Ta4Nb8Al15P8Ru5 (Cmmm, orthorhombic) | ML-r²SCAN | ε″ (interband, 0.5 eV) 50